Machine-learning estimates, not calculations

With ML-estimated r2SCAN+rVV10, we obtain for LiCl(100) with an AgCuS(010) overlayer a work of separation of 0.23 J m⁻².
Calculations on cubic ZnS(110) with a VIr3(110) overlayer with ML-estimated r2SCAN+rVV10 (remark: this method failed a lab check: work of separation) yield a work of separation of 2.44 J m⁻².